A fitted model's guesses for materials that may not exist:

Calculations on Ga2MoTi2 (#127) with ML-r2SCAN yield an absorptive part ε2 of the complex permittivity for 633 nm light of 19.3.

With ML-r2SCAN, we obtain for Hf3CuHg3Te6Se4 (P6/mmm) an absorptive part ε2 of the complex permittivity for 633 nm light of 7.1.

With ML-r2SCAN, we obtain for CrIn4Hf5 (#123) an absorptive part ε2 of the complex permittivity for 633 nm light of 18.3.

Calculations on Sn3ZnNi4 (#123) with ML-r2SCAN yield an absorptive part ε2 of the complex permittivity for 633 nm light of 13.7.

Calculations on Sn2Ni6La3Sr (#166) with ML-r2SCAN yield an absorptive part ε2 of the complex permittivity for 633 nm light of 18.6.

Calculations on InPd3Ti2 (#123) with ML-r2SCAN yield an absorptive part ε2 of the complex permittivity for 633 nm light of 15.5.

With ML-r2SCAN, we obtain for SrGa3Ge (I4mm) an absorptive part ε2 of the complex permittivity for 633 nm light of 27.7.

With ML-r2SCAN, we obtain for Ta3PtCa3Si2 (#189) an absorptive part ε2 of the complex permittivity for 633 nm light of 19.2.